All results below come from a machine-learned surrogate that estimates what the named method would give; none is a calculation or measurement. Some random noise has been added.

The ML-HSE06 prediction for the complex binding energy (sum of the two neutral formation energies minus that of the neutral pair) of the Cl interstitial as a nearest neighbour of the Au-on-B substitution in BAs (F-43m) is about 1.0 eV.
Question: For the nearest-neighbour pair of the Ag interstitial and Mg on the Ti sublattice in SrTiO3 (I4/mcm), what is the neutral complex binding energy in ML-HSE06? Answer: 3.6 eV.
For the nearest-neighbour configuration of Sn substituting for Sr and the C_i defect in tetragonal SrTiO3, the ML-HSE06 pair stabilization energy (energy saved by combining two neutral defects into a neutral complex) is about 2.7 eV.
[ML-HSE06] The binding energy for one Cu atom in an interstitial position as a nearest neighbour of a single Pt atom replacing Al in α-Al2O3 (remark: all defects neutral) is 0.6 eV.
Note that the ML-HSE06 binding energy (neutral pair relative to its separate neutral parts, positive if bound) for a pair of adjacent defects in SiC (P63mc) comprising the Si monovacancy and one Te atom in place of a host C atom is 8.0 eV.
The entry for a single S atom replacing Se next to H at an interstitial site in WSe2 (P63/mmc) records the ML-HSE06 pair binding strength (energy by which the neutral pair lies below its separate neutral constituents) as 0.36 eV.
The ML-HSE06 pair binding strength (energy by which the neutral pair lies below its separate neutral constituents) for the nearest-neighbour configuration of Sr at a site normally held by Si and substitutional Mn on the Si site in SiC (P63mc) is about 1.0 eV.
In ML-HSE06, the defect binding energy (pair and separate parts all uncharged, positive means bound) associated with one Pt atom in an interstitial position in the first coordination shell of Ca substituting for Si in zircon, ZrSiO4 is 7.1 eV.
The predicted pair stabilization energy (energy saved by combining two neutral defects into a neutral complex) for the centre in GaSb (F-43m) resulting from the capture of an extra F atom between lattice sites by the V_Sb defect, using ML-HSE06, is 2.3 eV.
